# Estimates from a network trained on simulations for known or invented materials (not calculations)

When the S$_{P}$ defect in In$_{4}$AsP$_{3}$ in P-43m is calculated with ML-DD-RSH-CAM (remark: further charges may be stable), the transition level ε(+/0) measured from the VBM is 1.16 eV.
We ran ML-r²SCAN+rVV10 with HSE06 band edges on a Sb(0001)/KBr(001) stack and found that its Schottky barrier Φ$_{n}$ is 3.12 eV.
When P4/mmm MnPt(110) on P-4m2 Si3Ge(112) [diamond structure (110)] is calculated with ML-r²SCAN+rVV10 (remark: this method failed a lab check), the ideal work of separation is 3.13 J/m^2.
We ran ML-r²SCAN on the (100) surface of ErY2PdO6 in P-1 (remark: 4f levels left out) and found that its ionisation energy is 4.91 eV.
We ran ML-r²SCAN on a (100) slab of Ca$_{2}$Zn$_{3}$Ga in Fmmm and found that its specific surface energy is 0.94 J/m^2.
We ran ML-r²SCAN on amorphous Sn43Zr27Ga26In4 oxide (remark: a learned potential made the glass) and found that its static dielectric constant ε$_{0}$ is 15.7.
When the MoRh$_{3}$–InGaP$_{2}$(001) interface is calculated with ML-r²SCAN, the interface energy is 0.01 J/m^2.
We ran ML-r²SCAN+rVV10 on a learned potential's paths on Te migration by the interstitial mechanism in VTe2 in P63/mmc (path: the easiest) and found that its migration energy is 0.16 eV.
We ran an ML model of the study of adsorption in HSE06 (starting from r²SCAN's structures) on a (112) slab of Mg$_{2}$MnRuN$_{4}$ in I-4m2 and found that its energy of chlorine adsorption with the Heyd–Scuseria–Ernzerhof (HSE06) functional is -1.14 eV.
When β-Al1.25Ga0.75O3/β-Al1.25In0.25Ga0.5O3 on β-Al1.5In0.25Ga0.25O3(010) is calculated with an ML model of a dielectric-dependent hybrid with spin–orbit coupling (remark: this method failed a lab check), the conduction band lineup (β-Al$_{1.25}$In$_{0.25}$Ga$_{0.5}$O$_{3}$ measured from β-Al$_{1.25}$Ga$_{0.75}$O$_{3}$) is -0.62 eV.
We ran ML-r²SCAN+rVV10 on La$_{0.67}$Al$_{0.26}$W$_{0.07}$O$_{1.605}$ glass (remark: a learned potential made the glass) and found that its mass density (ρ) is 5.78 g/cm3.
When the v$_{C}^{×}$ defect in C$_{16}$H$_{12}$Na$_{2}$N$_{8}$ in P-1 (at the C-rich extreme) is calculated with ML-r²SCAN+rVV10, the E$_{form}$ is 0.07 eV.
When the KTa$_{x}$Nb$_{1-x}$O$_{3}$ (x = 0.5)/AgNbO$_{3}$ heterojunction, strained to SrTiO$_{3}$ (001) is calculated with an ML model of a dielectric-dependent hybrid with spin–orbit coupling (remark: this method failed a lab check), the valence band lineup (KTa$_{0.5}$Nb$_{0.5}$O$_{3}$ measured from AgNbO$_{3}$) is -0.97 eV.
We ran ML-r²SCAN with HSE06 band edges on the Mo$_{W}$ defect in tristrontium tungstate (Sr$_{3}$WO$_{6}$) in R-3 (in the growth regime where the defect forms most readily) (remark: further charges may be stable) and found that its defect formation enthalpy with the Fermi energy at midgap is 0.04 eV.
When a (11-20) slab of TiPd$_{3}$Zn$_{2}$ in P-3m1 is calculated with ML-r²SCAN+rVV10, the work function φ is 4.64 eV.
When Al in the Ru matrix (T = 550 K) is calculated with ML-r²SCAN, the GB segregation free energy is -0.37 eV.
When the Pm-3m CsAu(100)/P2$_{1}$3 FeSi(100) heterojunction is calculated with ML-r²SCAN+rVV10 with HSE06 band edges, the valence band lineup (CsAu measured from FeSi) is -0.23 eV.
We ran ML-r²SCAN on W in dilute solid solution in rhenium (Re) in P6$_{3}$/mmc and found that its ΔH$_{sol}$ (elemental solute reference) is -0.17 eV.
When a (001) slab of dimolybdenum pentoxide (Mo$_{2}$O$_{5}$) in P2$_{1}$ is calculated with ML-r²SCAN+rVV10, the specific surface energy is 0.80 J/m^2.
We ran ML-r²SCAN on GaAl$_{2}$(PO$_{4}$)$_{3}$ in Pc and found that its predicted energy band gap is 5.72 eV.
We ran ML-r²SCAN on Pt$_{2}$Au$_{2}$Sn in Imma and found that its plasma frequency is 5.69 eV.
When BaCu$_{3}$InS$_{4}$ in Ama2 is calculated with ML-r²SCAN, the bulk elastic modulus is 60 GPa.
We ran ML-r²SCAN+rVV10 on Mn3Si2Te6 in P-31c and found that its enthalpy of formation is -0.35 eV atom⁻¹.
When MoSSe monolayer (S side down) supported on Ti(10-11) is calculated with ML-r²SCAN+rVV10, the ideal work of separation (unrelaxed) is 4.20 J/m^2.
We ran ML-r²SCAN on Hf in the Cu matrix (T = 450 K) and found that its GB segregation free energy is -0.87 eV.
We ran ML-HSE06 with spin–orbit coupling on In0.9375Ga0.0625As/InP on GaAs(110) (remark: this method failed a lab check) and found that its valence band lineup (In$_{0.9375}$Ga$_{0.0625}$As measured from InP) is 0.62 eV.
When ZrNCl monolayer supported on Re(10-10) is calculated with ML-r²SCAN+rVV10 with HSE06 band edges (remark: this method failed a lab check), the Schottky barrier Φ$_{n}$ is 0.10 eV.
When Cs$_{2}$Sn$_{2}$ICl$_{5}$ in Amm2 is calculated with ML-r²SCAN+rVV10, the CBM effective mass is 0.273 mₑ.
When NaSiHfO$_{x}$N$_{y}$ glass (Na:Si:Hf = 54:37:9, O:N = 77:23) is calculated with ML-r²SCAN+rVV10 (remark: a learned potential made the glass), the mass density (ρ) is 3.34 g/cm3.
When amorphous Bi72Ge28 oxide is calculated with ML-r²SCAN with HSE06's shift (remark: a learned potential made the glass; this method failed a lab check), the predicted optical gap E$_{opt}$ from Tauc extrapolation is 3.48 eV.
When K(110) on YF3(010) (β-YF3 structure) is calculated with ML-r²SCAN+rVV10 with HSE06 band edges, the Schottky barrier Φ$_{n}$ is 1.89 eV.
When MoSSe monolayer (S side down) supported on RhTe$_{2}$ is calculated with ML-r²SCAN+rVV10, the ideal work of separation (unrelaxed) is 0.32 J/m^2.